Wherever a method is named below, the value is a machine-learned estimate of what it would give, not a calculation or measurement. Some random noise has been added.

Going by ML-estimated r2SCAN, the film-substrate work of separation (including relaxation, with the impurity remaining on the surface where it is more stable) for V-ended V2AlC(0001) (211 MAX structure) coated with Pb(111), with S at a coverage of 1/3 ML at the boundary (remark: not checked against measurements) should be about 1.1 J/m².
For N-ended tungsten carbide-type TaN(10-12) covered first with 0.46 ML of O and then with NiAl(110) (remark: this method has passed no lab check, and failed one on pairs that react), we find the ML-estimated r2SCAN+rVV10 impurity-modified work of separation to be about 1.4 J/m2.
The entry for Ni(001) bonded to CaF2(111) (fluorite structure) with C at 0.60 monolayer coverage in between (remark: this method failed a lab check: a work of adhesion's change between two substrates) records the ML-estimated r2SCAN+rVV10 work of separation as 0.38 J/m2.
We consider the RuAl(110)/Re-ended rhenium diboride-type ReB2(0001) boundary decorated with Cl at a coverage of 0.81 ML (remark: this method has passed no lab check, and failed one on pairs that react), for which the ML-estimated r2SCAN+rVV10 work of separation after relaxation is about 1.81 J/m2.
For Pd(111) in contact with TiN(110) (rock salt structure) across an interface containing Cl at 4.5 atoms per nm² (remark: not checked against measurements), we find the ML-estimated r2SCAN work of separation (relaxed separated slabs minus the joined interface, per unit area, with the impurity on its preferred side) to be 0.4 J/m2.
Modelling the Sn(100)/YB6(111) (calcium hexaboride structure) interface after the addition of N at a coverage of 1/4 ML (remark: this method has passed no lab check, and failed one on pairs that react) with ML-estimated r2SCAN+rVV10, one finds that the relaxed work of separation is 0.54 J/m².
The ML-estimated r2SCAN relaxed interfacial work of separation for Bi(0001) on niobium monoxide-type NbO(110) with 9.5 atoms/nm² of N trapped beneath the film (remark: not checked against measurements) is 0.4 J/m².
The ML-estimated r2SCAN+rVV10 relaxed interfacial work of separation for a film of Ga(010) on molybdenum disilicide-type WSi2(101) with S at a coverage of 0.38 ML at the interface (remark: this method has passed no lab check, and failed one on pairs that react) is 1.59 J/m2.
ML-estimated r2SCAN | the Co(0001)/Y2SiO5(001) (X2 oxyorthosilicate structure) interface with S at a coverage of 0.18 ML (remark: not checked against measurements) | work of separation after relaxation | about 0.8 J/m²
For a system consisting of the CuAu(101)/4H-type SiC(10-10) junction incorporating H at a dose of 1.1e15 cm^-2 (remark: not checked against measurements), the ML-estimated r2SCAN film-substrate work of separation (including relaxation, with the impurity remaining on the surface where it is more stable) is 0.0 J/m2.
Estimated work of separation (relaxed, with the impurity staying on whichever surface gives the lower energy) for the interface between Ce(001) and Zr-ended aluminium diboride-type ZrB2(0001) containing C at 3.8 atoms per nm² (remark: this method has passed no lab check, and failed one on pairs that react) (ML-estimated r2SCAN+rVV10): 3.4 J/m².
Modelling an interface holding 2.9e14 S atoms per square centimetre between Ag(001) and C49-type TiSi2(111) (remark: not checked against measurements) with ML-estimated r2SCAN, one finds that the relaxed work of separation (impurity left on the energetically preferred surface) is 0.9 J/m².
